{"formula": "amorphous In2O3-SnO2-SiO2-HfO2 (23.3 mol% SiO2, 22.7 mol% In2O3 and 14.7 mol% HfO2, balance SnO2)", "xc": "ML-r²SCAN", "remark": "a learned potential made the glass", "ε_s": 13.5}
{"formula": "amorphous Ge40Si33Se27", "xc": "ML-r²SCAN", "remark": "a learned potential made the glass", "ε_s": 15.7}
{"formula": "amorphous Si0.72Zr0.23Y0.05O0.79N0.79", "xc": "ML-r²SCAN", "remark": "a learned potential made the glass", "ε_s": 10.9}
{"formula": "amorphous N92Al8 oxynitride with 73% N", "xc": "ML-r²SCAN", "remark": "a learned potential made the glass", "ε_s": 6.33}